Machine-learning estimates, not calculations

Q: What does ML-predicted r2SCAN+rVV10 give for YMg(100) (Pm3̄m) on a NbN(100) (Fm3̄m) substrate?
A: The work of separation is 2.3 J/m².

Task: estimate the ML-predicted r2SCAN+rVV10 result for the Ni(111)/SiC(112̄0) (4H type) interface (remark: this method failed its lab check).
Answer: work of separation 3.7 J/m²

Q: What does ML-predicted r2SCAN+rVV10 give for BaNb₄O₆(100) (P4/mmm) on a ThN(100) (Fm3̄m) substrate?
A: The work of separation is 2.3 J/m².

Q: What does ML-predicted r2SCAN+rVV10 give for CoSi₂(110) (Fm3̄m) on a CaTe(100) (Fm3̄m) substrate (remark: this method failed a lab check: work of separation)?
A: The work of separation is 0.8 J/m².